crystal  functional  remark  threshold-voltage change (ΔVTH) [V]
amorphous SiO2/HfO2 with an oxide layer of Po  ML-r²SCAN  a learned potential made the glass; this method failed a lab check; the HfO2 is largely crystalline  -0.844
a-SiO2/(Ca,Lu)Ox/a-HfO2 (Ca:Lu = 75:25 in the interlayer)  ML-r²SCAN  a learned potential made the glass; this method failed a lab check; the HfO2 is largely crystalline  -0.737
a-SiO2/(Al,Ra)Ox/a-HfO2 (Al:Ra = 50:50 in the interlayer)  ML-r²SCAN  a learned potential made the glass; this method failed a lab check; the HfO2 is largely crystalline  -0.607
a-SiO2/(Lu,B)Ox/a-HfO2 (Lu:B = 75:25 in the interlayer)  ML-r²SCAN  a learned potential made the glass; this method failed a lab check; the HfO2 is largely crystalline  -0.204
amorphous SiO2–HfO2 dielectric stack whose yttrium oxide interlayer contains 3.6×10¹⁴ cations per square centimetre  ML-r²SCAN  a learned potential made the glass; this method failed a lab check; the HfO2 is largely crystalline  -0.389
amorphous SiO2/HfO2 with an oxide layer of 50% Ba and 50% In  ML-r²SCAN  a learned potential made the glass; this method failed a lab check; the HfO2 is largely crystalline  -0.909
amorphous SiO2/HfO2 with an oxide layer of 75% Eu and 25% Sc  ML-r²SCAN  a learned potential made the glass; this method failed a lab check; the HfO2 is largely crystalline  -0.346
a-SiO2/(Al,Tl)Ox/a-HfO2 (Al:Tl = 75:25 in the interlayer)  ML-r²SCAN  a learned potential made the glass; this method failed a lab check; the HfO2 is largely crystalline  -0.313
a-SiO2/(Na,Te)Ox/a-HfO2 (Na:Te = 75:25 in the interlayer)  ML-r²SCAN  a learned potential made the glass; this method failed a lab check; the HfO2 is largely crystalline  -1.372
a-SiO2/(V,Pm)Ox/a-HfO2 (V:Pm = 75:25 in the interlayer)  ML-r²SCAN  a learned potential made the glass; this method failed a lab check; the HfO2 is largely crystalline  -0.276
amorphous SiO2/HfO2 with an oxide layer of 75% La and 25% Tl  ML-r²SCAN  a learned potential made the glass; this method failed a lab check; the HfO2 is largely crystalline  -0.785
a-SiO2/(Ti,Tc)Ox/a-HfO2 (Ti:Tc = 75:25 in the interlayer)  ML-r²SCAN  a learned potential made the glass; this method failed a lab check; the HfO2 is largely crystalline  -0.243
a-SiO2/(Yb,Ca)Ox/a-HfO2 (Yb:Ca = 75:25 in the interlayer)  ML-r²SCAN  a learned potential made the glass; this method failed a lab check; the HfO2 is largely crystalline  -0.439
a-SiO2/(Th,La)Ox/a-HfO2 (Th:La = 75:25 in the interlayer)  ML-r²SCAN  a learned potential made the glass; this method failed a lab check; the HfO2 is largely crystalline  -0.457
a-SiO2/(Ta,U)Ox/a-HfO2 (Ta:U = 75:25 in the interlayer)  ML-r²SCAN  a learned potential made the glass; this method failed a lab check; the HfO2 is largely crystalline  -0.274
a-SiO2/(Sc,Mg)Ox/a-HfO2 (Sc:Mg = 75:25 in the interlayer)  ML-r²SCAN  a learned potential made the glass; this method failed a lab check; the HfO2 is largely crystalline  -0.185
amorphous SiO2/HfO2 with an oxide layer of 75% Mo and 25% Ge  ML-r²SCAN  a learned potential made the glass; this method failed a lab check; the HfO2 is largely crystalline  -0.200
a-SiO2/(Ce,Pa)Ox/a-HfO2 (Ce:Pa = 50:50 in the interlayer)  ML-r²SCAN  a learned potential made the glass; this method failed a lab check; the HfO2 is largely crystalline  -0.417
a-SiO2/(Ra,Ta)Ox/a-HfO2 (Ra:Ta = 75:25 in the interlayer)  ML-r²SCAN  a learned potential made the glass; this method failed a lab check; the HfO2 is largely crystalline  -0.950
amorphous SiO2/HfO2 with an oxide layer of 75% Tl and 25% Pa  ML-r²SCAN  a learned potential made the glass; this method failed a lab check; the HfO2 is largely crystalline  -0.907
amorphous SiO2–HfO2 dielectric stack incorporating an interlayer of titanium oxide  ML-r²SCAN  a learned potential made the glass; this method failed a lab check; the HfO2 is largely crystalline  -0.090
a-SiO2/(La,Te)Ox/a-HfO2 (La:Te = 50:50 in the interlayer)  ML-r²SCAN  a learned potential made the glass; this method failed a lab check; the HfO2 is largely crystalline  -0.625
a-SiO2/(Sr,Sn)Ox/a-HfO2 (Sr:Sn = 50:50 in the interlayer)  ML-r²SCAN  a learned potential made the glass; this method failed a lab check; the HfO2 is largely crystalline  -0.636